Estimates for ideal, clean interfaces

Compound  Theory  Remark  Work of separation W_sep [J/m2]
SiO2(001) [I-42d] on top of Ca4Sb2O(001) [I4/mmm]  ML-estimated r2SCAN+rVV10  -  2.14
YbIn(110) [Pm-3m] on top of NaCl(100) [Fm-3m]  ML-estimated r2SCAN+rVV10  this method failed a lab check: work of separation  0.36
CuAl(001) [C2/m] on top of SnSe(100) [Pnma]  ML-estimated r2SCAN+rVV10  this method failed a lab check: work of separation  1.13
HfH2(101) [I4/mmm] on top of Pt(110) [Fm-3m]  ML-estimated r2SCAN+rVV10  -  4.64
4H SiC(11-20) on top of Nb2O5(100) [C2/c]  ML-estimated r2SCAN+rVV10  -  2.39
Y(0001) on CaZrO3(001) (orthorhombic perovskite structure)  ML-estimated r2SCAN+rVV10  this method failed a lab check: a work of adhesion's change between two substrates  1.79
Pd3S(111) [Cmcm] on top of NbP(103) [I41md]  ML-estimated r2SCAN+rVV10  -  3.11
KSmS2(10-14) [R-3m] on top of SnSe(010) [Cmcm]  ML-estimated r2SCAN+rVV10  -  0.52
RhTe(10-10) [P63/mmc] on top of ZrIr3(110) [Pm-3m]  ML-estimated r2SCAN+rVV10  -  2.91
BaO(100) [Fm-3m] on top of CaSe(100) [Fm-3m]  ML-estimated r2SCAN+rVV10  -  0.48
Fe(110)/TiO2-ended SrTiO3(001) interface  ML-estimated r2SCAN+rVV10  this method failed a lab check: a work of adhesion's change between two substrates  1.95
V8N(110) [P42/mnm] on top of InGaO3(11-20) [P63/mmc]  ML-estimated r2SCAN+rVV10  this method failed a lab check: work of separation  3.34